Estimates for ideal, clean interfaces

- P3̄m1 Ag₂F(101̄0) on a P6̄m2 WN(101̄0) substrate: ML-r²SCAN+rVV10 work of separation (WoS) 1.5 J m⁻²
- Al(001) on MoB(110) (α-MoB structure): ML-r²SCAN+rVV10 (remark: this method has passed no lab check, and failed one on pairs that react) interfacial cleavage energy 3 J m⁻²
- Cmcm ZrSi₂(010) on a P2₁3 PtAl(100) substrate: ML-r²SCAN+rVV10 work of separation (WoS) 2.8 J m⁻²
- Y(0001)/ScN(001) interface: ML-r²SCAN+rVV10 (remark: this method failed its lab check) interfacial cleavage energy 1.7 J m⁻²
- P6₃/mmc La(0001) on a Pnma MgB₄(001) substrate: ML-r²SCAN+rVV10 (remark: this method failed a lab check: work of separation) work of separation (WoS) 2.8 J m⁻²
- Rh(001) on Ga-ended Ti2GaC(0001) (211 MAX structure): ML-r²SCAN+rVV10 (remark: this method has passed no lab check, and failed one on pairs that react) interfacial cleavage energy 5 J m⁻²
- P6₃/mmc Mo₂GaC(0001) on a Fd3̄m PrPt₂(110) substrate: ML-r²SCAN+rVV10 work of separation (WoS) 3.9 J m⁻²
- Pm3̄m LaPd₃(100) on a Pmmm KAuO₂(010) substrate: ML-r²SCAN+rVV10 (remark: this method failed a lab check: work of separation) work of separation (WoS) 0.4 J m⁻²